* interface of Ca0.5Pb0.5Zr0.75Hf0.25O3 with LaSc0.75Al0.25O3 grown on Ba0.5Pb0.5Hf0.75Ge0.25O3(001): an ML model of a dielectric-dependent hybrid + spin-orbit coupling (remark: this method failed a lab check) valence-band edge of Ca0.5Pb0.5Zr0.75Hf0.25O3 above that of LaAl0.25Sc0.75O3 0.9 eV
* SrZn2Pd2Au (103) (P4/nmm): ML-r2SCAN+rVV10 work function φ 3.8 eV
* Sc2AuAlC (P4/mmm): ML-DFT-r2SCAN formation energy per atom -0.7 eV/atom
* Pd2TiIn (Fm-3m), neutral In vacancy, In-rich: ML-DFT-r2SCAN energy of formation 2.1 eV
* interface of Cd0.5625Zn0.4375Se with Zn0.4375Cd0.3125Mg0.25S0.1875Se0.8125 grown on Zn0.625Cd0.375Se(001): ML-HSE06 + spin-orbit coupling (remark: this method failed a lab check) valence-band edge of Zn0.4375Cd0.5625Se above that of Zn0.4375Cd0.3125Mg0.25S0.1875Se0.8125 0.3 eV
* PbTi0.25Ge0.75O3/Y0.5Bi0.5ScO3 on La0.5Y0.5Al0.25Lu0.75O3(001): an ML model of a dielectric-dependent hybrid + spin-orbit coupling (remark: this method failed a lab check) valence-band edge of PbTi0.25Ge0.75O3 above that of Y0.5Bi0.5ScO3 0.0 eV
* Sb2S3(100) (Pnma) on In2Se3(10-10) (P61): ML-r2SCAN+rVV10 with HSE06 band edges valence-band edge of Sb2S3 above that of In2Se3 -0.1 eV
* CuSb3Mo3As (P3): ML-DFT-r2SCAN plasma frequency ωp 2.0 eV
* W3Hf/amorphous Al2O3 stack: ML-DFT-r2SCAN (remark: a learned potential made the glass) work of adhesion Wad for rigid separation 3.1 J/m²
* C12H14N2O3 (P-1): ML-r2SCAN+rVV10 electron effective mass 7 m_e
* amorphous Si38H38N15C9 at 2.465 g/cm³: ML-DFT-r2SCAN (remark: a learned potential made the glass) total dielectric constant (electronic + ionic) 10
* AgNpO3 (100) (Pm-3m): ML-RPBE adsorption energy of OH calculated with the RPBE functional 1.4 eV
* FrMnHTe (Cmcm): ML-r2SCAN+rVV10 shear modulus of elasticity 11 GPa
* dilanthanum tritelluride (R-3c): ML-r2SCAN+rVV10 formation energy per atom -1.8 eV/atom
* I-42d ZnGeP2(101) on Pnma SrSnO3(010): ML-r2SCAN+rVV10 with HSE06 band edges valence-band edge of ZnGeP2 above that of SrSnO3 2.2 eV
* ZnGaGeAs3 (Cm): ML-DFT-r2SCAN compression modulus 71 GPa
* amorphous Nb60Pd40 oxide: ML-r2SCAN with HSE06's shift (remark: a learned potential made the glass; this method failed a lab check) predicted E_Tauc 3.6 eV
* Ag2W2O7 (P-1), N on O's site: ML-DFT-HSE06 (remark: further charges may be stable) (+1/0) donor level above the valence band 0.3 eV
* interface of KSb0.5Ta0.5O3 with SrTiO3 grown on GdScO3(001): an ML model of a dielectric-dependent hybrid + spin-orbit coupling (remark: this method failed a lab check) valence-band edge of KTa0.5Sb0.5O3 above that of SrTiO3 -0.8 eV
* interface of InP0.5As0.5 with AlAs grown on In0.6875Al0.3125P(110): ML-HSE06 + spin-orbit coupling (remark: this method failed a lab check) conduction-band edge of AlAs above that of InAs0.5P0.5 0.6 eV
* RbSnAsWSe7 (P-1): ML-r2SCAN+rVV10 predicted energy band gap 1.0 eV
* MnPdF4 (R-3): ML-r2SCAN+U effective hole mass 6 m_e
* BiNaO2 (P21/m), Ho on Na's site: ML-DFT-HSE06 (remark: further charges may be stable; 4f levels left out) (+1/0) donor level above the valence band 2.6 eV
* ScBrO4 (C2/c): ML-DFT-r2SCAN effective hole mass 2.9 m_e